non-crystalline SiTaO$_{x}$N$_{y}$ (Si:Ta = 75:25, O:N = 88:12) by ML-HSE (remark: a learned potential made the glass) => estimated gap with tail states 3.88 eV
amorphous 87SiO2·13TiO2 by ML-r2SCAN with HSE06's shift (remark: a learned potential made the glass; this method failed a lab check) => estimated Tauc gap 5.14 eV